compound & symmetry & case & theory & remark & result \\
\hline
crystalline OsTa/a-HfSiO₄ & - & - & ML-r2SCAN & a learned potential made the glass; this method failed a lab check & effective metal work function 4.46 eV \\
C2/m Zn2V2O7(110) on P212121 As2O5(100) & - & - & ML-r2SCAN+rVV10 & this method failed a lab check & work of separation W_sep 1.02 J/m² \\
In(101) on Si-ended W5Si3(110) (W5Si3 structure) & - & - & ML-r2SCAN+rVV10 & this method failed a lab check & work of separation W_sep 1.52 J/m² \\
Li₄NCl & #166 & - & ML-r2SCAN & - & conduction-band effective mass 0.44 mₑ \\
Ca3UP4 & P2 & - & ML-HSE06 with spin-orbit coupling where it matters, averaged at 300 K, over all directions & - & average hole effective mass (HSE06) 2.13 mₑ \\
AgCaInF₆ & #25 & - & ML-r2SCAN+rVV10, without spin-orbit coupling, over all directions & - & conduction-band effective mass 0.57 mₑ \\
Mg₃HfO₅ & #63 & - & ML-r2SCAN & - & total (electronic + ionic) dielectric constant 25.0 \\
Cd₀.₈₇₅Mg₀.₁₂₅S₀.₇₅Te₀.₂₅/In₀.₆₂₅Al₀.₃₁₂₅Ga₀.₀₆₂₅As₀.₈₁₂₅Sb₀.₁₈₇₅ heterostructure, coherently strained to (001)-oriented InAs & - & - & ML-HSE06 + SOC & this method failed a lab check & conduction band lineup (In₀.₆₂₅Al₀.₃₁₂₅Ga₀.₀₆₂₅As₀.₈₁₂₅Sb₀.₁₈₇₅ measured from Cd₀.₈₇₅Mg₀.₁₂₅S₀.₇₅Te₀.₂₅) -0.06 eV \\
KSbO₃/NaSbO₃ heterostructure, coherently strained to (001)-oriented K₀.₅Na₀.₅TaO₃ & - & - & an ML model of a dielectric-dependent hybrid + SOC & this method failed a lab check & valence band lineup (KSbO₃ measured from NaSbO₃) 0.36 eV \\
Rb2PdCl2F4 & I4/mmm & - & ML-r2SCAN0 & - & predicted energy gap 4.32 eV \\
crystalline W₃MoN₄/a-HfSiO₄ & - & - & ML-r2SCAN & a learned potential made the glass; this method failed a lab check & effective metal work function 5.17 eV \\
In₀.₃₁₂₅Ga₀.₆₈₇₅As/Al₀.₂₅Ga₀.₇₅As₀.₃₇₅P₀.₆₂₅ heterostructure, coherently strained to (001)-oriented AlAs & - & - & ML-HSE06 + SOC & this method failed a lab check & valence band lineup (In₀.₃₁₂₅Ga₀.₆₈₇₅As measured from Al₀.₂₅Ga₀.₇₅As₀.₃₇₅P₀.₆₂₅) 0.42 eV \\
amorphous As16Ga12Ge9Se63 & - & - & ML-r2SCAN+D3 & a learned potential made the glass & formation energy -0.23 eV atom⁻¹ \\
cubic K₂Se (111) grown on tetragonal CaMoO₄ (001) & - & - & ML-r2SCAN+rVV10 with HSE06 band edges & - & valence band lineup (K₂Se measured from CaMoO₄) 3.66 eV \\
KNbO₃/K₀.₅Ag₀.₅Nb₀.₇₅Sb₀.₂₅O₃ heterostructure, coherently strained to (001)-oriented K₀.₅Ag₀.₅TaO₃ & - & - & an ML model of a dielectric-dependent hybrid + SOC & this method failed a lab check & valence band lineup (KNbO₃ measured from K₀.₅Ag₀.₅Nb₀.₇₅Sb₀.₂₅O₃) -0.04 eV \\
amorphous Si–Ti–O (30.7 at.% Si, 2.7 at.% Ti and 66.7 at.% O) & - & - & an ML model of a learned potential & - & mass density 2.20 g/cc \\
La₄C₃N(01-18) surface & #166 & - & ML-RPBE & - & RPBE adsorption energy of OH -1.58 eV \\
gold (Au) & - & Rh at infinite dilution & ML-r2SCAN & - & enthalpy of solution from the pure element 0.53 eV \\
mercury titanate (HgTiO₃) & #148 & (0001)-oriented surface & ML-r2SCAN & - & surface energy per unit area 0.47 J/m² \\
amorphous Sn–O–N (36.2 at.% Sn, 46.6 at.% O and 17.2 at.% N) & - & - & an ML model of a learned potential & - & mass density 5.12 g/cc \\
Ta6Ti4In3N9 & P-6c2 & - & ML-r2SCAN & - & shear modulus μ 107 GPa \\
Gd₂(HfN₂)₃ & #167 & - & ML-r2SCAN & - & shear modulus μ 101 GPa \\
Zr₃Te₂S₄ & #156 & - & ML-rev-vdW-DF2 & - & ΔEf -1.37 eV atom⁻¹ \\
Sr₂PdAl₂ & #12 & - & ML-r2SCAN & - & unscreened plasma frequency 3.17 eV \\
dicalcium silicide (Ca₂Si) & #62 & aluminum replacing silicon & ML-HSE06 & further charges may be stable & (0/+) CTL above the VBM 0.07 eV \\
LaNi/a-HfO₂, with 4.5 O/nm² at the interface & - & - & ML-r2SCAN & a learned potential made the glass & W_sep (unrelaxed) 3.29 J/m² \\
amorphous Ga36Sb31Te33 & - & - & ML-r2SCAN with HSE06's shift & a learned potential made the glass; this method failed a lab check & predicted Tauc band gap 0.57 eV \\
Ba₂MgMoO₆ & #166 & neutral magnesium vacancy, Mg-rich growth conditions & ML-r2SCAN+U & - & formation energy E_f 8.69 eV \\
NbMg4Pd2Te12 & C2/m & (001) surface & ML-RPBE & - & RPBE ΔE_ads(*C) 4.35 eV \\
NaTbSe₂ & #166 & native sodium interstitial & ML-DD-RSH-CAM & further charges may be stable; 4f levels left out & (0/+) CTL above the VBM 3.09 eV \\
BaSc₂Si₂O₈ & #147 & - & ML-r2SCAN & - & total (electronic + ionic) dielectric constant 8.6 \\
CsRbSn2Sb2 & P3m1 & - & ML-r2SCAN+rVV10 & - & ΔEf -0.43 eV atom⁻¹ \\